| Compound | Symmetry | Case | Method | Remark | Result |
|---|---|---|---|---|---|
| BaYAgSe3 | Cmcm | K-on-Ba substitution, defect formation energy minimized over growth conditions | ML-r2SCAN+rVV10 with HSE06 band edges | further charges may be stable | formation energy (E_F = E_g/2) -0.45 eV |
| HfO2-ZrO2-SiO2 glass (molar ratio 66:30:4) | - | - | ML-r2SCAN+rVV10 | a learned potential made the glass | energy of formation from the elements -3.68 eV per atom |
| Mg3ScN3 | P-31m | - | ML-r2SCAN meta-GGA | - | shear modulus 84 GPa |
| bismuth sesquioxide | Pccn | Sn-on-Bi substitution, defect formation energy minimized over growth conditions | ML-r2SCAN with HSE06 band edges | further charges may be stable | formation energy (E_F = E_g/2) 1.48 eV |
| HfTi2C2Sb2 | R-3m | - | ML-r2SCAN meta-GGA | - | predicted band gap E_g 0.00 eV |
| Ca2Zn3Sn5 | Ibam | (1 0 1) face | ML-r2SCAN meta-GGA | - | work function Φ 3.97 eV |
| Pt3Zn/Si(111) | - | - | ML-r2SCAN meta-GGA | - | interfacial energy per unit area (γ_int) -1.76 J m⁻² |
| MnAl3Si2Sb3Se | R3m | - | ML-HSE06 hybrid DFT | - | ΔE_f -0.28 eV per atom |
| WSi2(101) [I4/mmm]/CaIn2P2(0001) [P6_3/mmc] stack | - | - | ML-r2SCAN+rVV10 with HSE06 band edges | this method failed a lab check | Schottky barrier Φ_n 1.06 eV |
| Cu5As3RhS10 | P312 | - | ML-r2SCAN+rVV10, from the Fermi surface | - | average plasma frequency 1.43 eV |
| CuN10 | P-1 | C-on-N substitution | ML-r2SCAN+rVV10 with HSE06 band edges | further charges may be stable | E(-/0) - E_VBM 1.73 eV |
| V(110) on PtSi(111) (MnP structure) | - | - | ML-r2SCAN+rVV10 | this method failed a lab check | work of interfacial separation per unit area 4.25 J m⁻² |
| Cs2Pd9Ir4Rh2Te30 | P-31m | (0001) face | ML-r2SCAN meta-GGA | - | E_ads of OH (r2SCAN) 0.48 eV |
| Mg2HfTaN4 | P2/m | - | ML-r2SCAN meta-GGA | - | ΔE_f -1.45 eV per atom |
| Zr(0001)–1L MoSSe (S side down) interface | - | - | ML-r2SCAN+rVV10 | - | work per unit area to rigidly separate the interface 3.19 J m⁻² |
| ZrV2Fe4TcBi | Amm2 | - | ML-r2SCAN meta-GGA | - | free-carrier plasma frequency 1.95 eV |
| CuAlSe2(110) [I-42d]/La2O2Te(101) [I4/mmm] | - | - | ML-r2SCAN+rVV10 | this method failed a lab check | interface separation energy 0.43 J m⁻² |
| CsV4S8 | C2 | - | ML-r2SCAN and HSE06 | - | static dielectric constant ε_0 11.4 |
| PdPtGe2 | P2_1/m | (0 0 1) face | ML-r2SCAN meta-GGA | - | surface energy 1.19 J m⁻² |
| MnCuNi8AsO16 | P-31c | - | ML-r2SCAN+U | - | predicted band gap E_g 0.00 eV |
| MnRh | P-31m | - | ML-r2SCAN meta-GGA | - | orientation-averaged linear expansion coefficient α(300 K) 11.0 ppm/°C |
| Zr2Pt4Rh3Sn | P-4m2 | - | ML-r2SCAN meta-GGA | - | incompressibility 215 GPa |
| LaAlO3(10−14) (rhombohedral perovskite type) with an Ir(111) overlayer | - | - | ML-r2SCAN+rVV10 with HSE06 band edges | - | Schottky barrier Φ_n 2.15 eV |
| In0.4375Al0.5625As/In0.25Al0.75As on GaAs(001) | - | - | ML-HSE06+SOC | this method failed a lab check | CBM of In0.25Al0.75As relative to In0.4375Al0.5625As -0.01 eV |
| Ba3Fe2Ge4O14 | C2 | - | ML-r2SCAN+U and HSE06 | - | static dielectric constant ε_0 11.8 |
| K3VSe2SO | Pnma | - | ML-r2SCAN meta-GGA | - | hole effective mass 2.87 m_e |
| amorphous B76Al21Ti3 oxide | - | - | ML-r2SCAN meta-GGA | a learned potential made the glass | static relative permittivity 4.32 |
| Mo2TaIn | P4/mmm | - | ML-r2SCAN meta-GGA | - | ΔE_f 0.01 eV per atom |
| Ta2O5–TiO2–Nb2O5 glass (29.1 mol% Ta2O5, 50.7 mol% TiO2, 20.1 mol% Nb2O5) | - | - | ML-r2SCAN+rVV10 | a learned potential made the glass | material density 5.60 g/cm3 |
| Imm2 Cu2SnTe3(010) on Pnma MoO3(100) | - | - | ML-r2SCAN+rVV10 with HSE06 band edges | this method failed a lab check | Schottky barrier Φ_n 0.28 eV |
| SrNi2V2O8 | I4_1cd | - | ML-r2SCAN+U | - | ΔE_f -2.29 eV per atom |
| Ge19Si22Se59 glass (at.%) | - | - | ML-r2SCAN+rVV10 | a learned potential made the glass | energy of formation from the elements -0.27 eV per atom |